Estimated by a model fitted to DFT

| formula | space group | system | theory | remark | result |
|---|---|---|---|---|---|
| 3C-CSi | F-43m, No. 216 | Ru-Be pair (RuSi–BeSi) | ML-HSE | shallow levels aren't counted | (0/-) acceptor level below the conduction band 0.49 eV |
| zinc-blende GeSi | - | N-vacancy pair (N_i–V_Ge), atomically ordered alloy | estimated HSE | shallow levels aren't counted | (+/0) donor level below the conduction band 0.99 eV |
| HfO4Zr | Pc, No. 7 | O-Ge pair (O_i–Ge_Zr), atomically ordered alloy | ML-estimated HSE | shallow levels aren't counted | (2+/0) transition level below the conduction band 4.55 eV |
| rhombohedral LaAlO3 | R-3c | Na on Al's site next to interstitial Mn | ML-predicted HSE | shallow levels aren't counted | (0/-) acceptor level below the conduction band 2.18 eV |
| m-O2Zr | - | Ni-Y pair (Ni_i–Y_Zr) | ML-predicted HSE | shallow levels aren't counted | (-/2-) double acceptor level below the conduction band 0.06 eV |
| baddeleyite-type HfO2 | - | K-B pair (KHf–BHf) | ML-HSE | shallow levels aren't counted | (2-/3-) triple acceptor level below the conduction band 3.25 eV |
| ceria (CeO2) | - | Li-Ga pair (Li_i–Ga_Ce) | ML-estimated HSE | shallow levels aren't counted | (+/0) donor level below the conduction band 2.79 eV |
| sinoite (N2OSi2) | - | F-B pair (F_i–B_Si) | ML-predicted HSE | shallow levels aren't counted | (0/-) acceptor level below the conduction band 4.42 eV |
| wurtzite GaN | P6_3mc, No. 186 | vacancy-Cl pair (VN–ClN) | ML-predicted HSE | shallow levels aren't counted | (2+/+) double donor level below the conduction band 0.96 eV |
| α-quartz O2Si | P3_221, No. 154 | F-S pair (F_i–S_O) | ML-predicted HSE | shallow levels aren't counted | (3+/2+) triple donor level below the conduction band 7.66 eV |
| cassiterite (O2Sn) | - | Ti-Lu pair (TiSn–LuSn) | ML-HSE | shallow levels aren't counted | (+/0) donor level below the conduction band 2.29 eV |
| 2H-Se2W | - | Mn-Al pair (Mn_i–Al_W) | ML-predicted HSE | shallow levels aren't counted | (0/-) acceptor level below the conduction band 0.1 eV |
| h-BN | P63/mmc | Fe on B's site next to a vacancy of N | ML-predicted HSE | shallow levels aren't counted | (-/2-) double acceptor level below the conduction band 0.21 eV |
| argutite (GeO2) | - | Cu-Cu pair (Cu_i–Cu_i) | ML-predicted HSE | shallow levels aren't counted | (4+/3+) transition level below the conduction band 2.64 eV |
| wurtzite BeO | P6_3mc, No. 186 | C-B pair (CO–BBe) | ML-predicted HSE | shallow levels aren't counted | (-/3-) transition level below the conduction band 0.66 eV |
| CaF2 | Fm-3m, No. 225 | Co-C pair (Co_i–C_F) | ML-predicted HSE | shallow levels aren't counted | (6+/4+) transition level below the conduction band 6.6 eV |